Estimates for ideal, clean interfaces

| formula | theory | remark | result |
|---|---|---|---|
| Pd(111) on top of Ag2GeO3(010) | ML-estimated r2SCAN+rVV10 | this method failed a lab check: work of separation | ideal work of separation (W_sep) 1.82 J m-2 |
| Ru2Si(010) on top of V8N(100) | ML-estimated r2SCAN+rVV10 | - | ideal work of separation (W_sep) 6.04 J m-2 |
| Fm-3m NiSi2(110) on Pnma NaMgF3(010) | ML-estimated r2SCAN+rVV10 | this method failed a lab check: work of separation | ideal work of separation (W_sep) 0.33 J m-2 |
| V(110)/RhSi(110) (FeSi structure) interface | ML-estimated r2SCAN+rVV10 | this method has passed no lab check, and failed one on pairs that react | separation work 4.34 J m-2 |
| Tc(0001) on top of ZnTe(111)B | ML-estimated r2SCAN+rVV10 | this method failed a lab check: work of separation | ideal work of separation (W_sep) 2.05 J m-2 |
| Sn(110) on top of RbLuO2(0001) | ML-estimated r2SCAN+rVV10 | this method failed a lab check: work of separation | ideal work of separation (W_sep) 0.38 J m-2 |
| Ta(110) on top of Ca3GeO(121) | ML-estimated r2SCAN+rVV10 | this method failed a lab check: work of separation | ideal work of separation (W_sep) 1.19 J m-2 |
| LiPd(10-10) on top of tetragonal MoO2(100) | ML-estimated r2SCAN+rVV10 | - | ideal work of separation (W_sep) 1.47 J m-2 |
| CoAl(111) on top of Cs2TeBr6(111) | ML-estimated r2SCAN+rVV10 | this method failed a lab check: work of separation | ideal work of separation (W_sep) 0.92 J m-2 |
| Ge2As2Te5(0001) on top of Ga2Te5(100) | ML-estimated r2SCAN+rVV10 | - | ideal work of separation (W_sep) 0.24 J m-2 |
| TaTe2(20-1) on top of InSb(110) | ML-estimated r2SCAN+rVV10 | this method failed a lab check: work of separation | ideal work of separation (W_sep) 0.29 J m-2 |
| P63/mmc Os(0001) on Fm-3m ScB12(111) | ML-estimated r2SCAN+rVV10 | - | ideal work of separation (W_sep) 5.76 J m-2 |